# Estimates from a network trained on simulations

[ML-r2SCAN] elemental silicon(011) (P21): estimated surface gap = 0.11 eV